Ti₂AlN on AlN(0001̄); ML-r2SCAN with HSE06 band edges (remark: this method failed a lab check); n-SBH: 0.37 eV
ScNiSi on CdZnTe₂(001); ML-r2SCAN with HSE06 band edges (remark: this method failed a lab check); n-SBH: 0.63 eV
TiSi₂ on ZnO(0001); ML-r2SCAN with HSE06 band edges (remark: this method failed a lab check); n-SBH: -0.79 eV
Ni₅Ga₃ on GaN(0001̄); ML-r2SCAN with HSE06 band edges (remark: this method failed a lab check); n-SBH: 1.26 eV